Iridium on the zinc site in Sr2Zn2O2SeS in P3m1 was studied in ML-HSE06 (remark: further charges may be stable), where its (1+/0) CTL above the VBM equals 1.13 eV. Within ML-HSE06, tungsten on the aluminum site in Al3TaW3N8 in C2/c (remark: further charges may be stable) is found to have a (1+/0) CTL above the VBM of 0.76 eV. Phosphorus on the sulfur site in spinel MgSc2S4 was studied in ML-HSE06 (remark: further charges may be stable), where its (1+/0) CTL above the VBM equals 0.92 eV. Within ML-r²SCAN with HSE06 band edges, carbon on the oxygen site in Mg2ZnO3 in Cmc2_1 (remark: further charges may be stable) is found to have a (1+/0) CTL above the VBM of 1.96 eV. Within ML-HSE06, a vacancy on the oxygen sublattice in As2Al4O9 in Pbam (remark: further charges may be stable) is found to have a (1+/0) CTL above the VBM of 2.44 eV. Within ML-r²SCAN with HSE06 band edges, an oxygen interstitial in CdMgP2O7 in P-1 (remark: further charges may be stable) is found to have a (1+/0) CTL above the VBM of 1.13 eV. Within ML-r²SCAN with HSE06 band edges, lanthanum on the barium site in Ba4Nb2O9 in P6_3/m (remark: further charges may be stable) is found to have a (1+/0) CTL above the VBM of 4.20 eV. Iron on the cadmium site in Ag2CdGeSe4 in I-42m was studied in ML-HSE06 (remark: further charges may be stable), where its (1+/0) CTL above the VBM equals 0.08 eV. Within ML-HSE06, Ba on Rb's site in RbBiS2 in R-3m (remark: further charges may be stable) is found to have a (1+/0) CTL above the VBM of 2.09 eV. An oxygen interstitial in ScPO4 in P3_121 was studied in ML-HSE06 (remark: further charges may be stable), where its (1+/0) CTL above the VBM equals 1.38 eV. Rubidium on the sulfur site in Ho3InS6 in Pnnm was studied in ML-DD-RSH-CAM (remark: further charges may be stable; 4f levels left out), where its (1+/0) CTL above the VBM equals 1.99 eV. Within ML-HSE06, iridium on the silicon site in wurtz-stannite Cu2HgSiS4 (remark: further charges may be stable) is found to have a (1+/0) CTL above the VBM of 0.57 eV. Within ML-HSE06, Cl on S's site in ZnS in P3m1 (remark: further charges may be stable) is found to have a (1+/0) CTL above the VBM of 3.40 eV. A potassium interstitial in KAlSe2 in I-42d was studied in ML-r²SCAN with HSE06 band edges (remark: further charges may be stable), where its (1+/0) CTL above the VBM equals 3.42 eV. Within ML-HSE06, yttrium on the tungsten site in Y6WO12 in R-3 (remark: further charges may be stable) is found to have a (1+/0) CTL above the VBM of 0.91 eV. Within ML-r²SCAN with HSE06 band edges, oxygen on the sulfur site in MgMoS4 in I4_1/a (remark: further charges may be stable) is found to have a (1+/0) CTL above the VBM of 0.26 eV. Within ML-HSE06, sulfur on the chlorine site in NpOCl2 in Immm (remark: further charges may be stable) is found to have a (1+/0) CTL above the VBM of 1.04 eV. Within ML-r²SCAN with HSE06 band edges, europium on the barium site in BaMo4O8(PO4)2 in I-42m (remark: further charges may be stable) is found to have a (1+/0) CTL above the VBM of 1.30 eV. Within ML-r²SCAN with HSE06 band edges, a beryllium substitutional in γ-orthorhombic B (remark: further charges may be stable) is found to have a (1+/0) CTL above the VBM of 0.73 eV. Within ML-r²SCAN+rVV10 with HSE06 band edges, gadolinium on the strontium site in Sr2GaSiP in P2_1/m (remark: further charges may be stable; 4f levels left out) is found to have a (1+/0) CTL above the VBM of 0.39 eV. Within ML-DD-RSH-CAM, Al on W's site in La2AlWN5 in P1 (remark: further charges may be stable) is found to have a (1+/0) CTL above the VBM of 0.82 eV. Within ML-HSE06, cadmium on the silver site in Ag2CdSnS4 in Pmn2_1 (remark: further charges may be stable) is found to have a (1+/0) CTL above the VBM of 1.39 eV. Within ML-r²SCAN with HSE06 band edges, interstitial Li in Sr4Y2Cu2Bi2As6O27 in Fddd (remark: further charges may be stable) is found to have a (1+/0) CTL above the VBM of 3.01 eV. Gallium on the tellurium site in chalcopyrite AgGaTe2 was studied in ML-r²SCAN+rVV10 with HSE06 band edges (remark: further charges may be stable), where its (1+/0) CTL above the VBM equals 0.35 eV.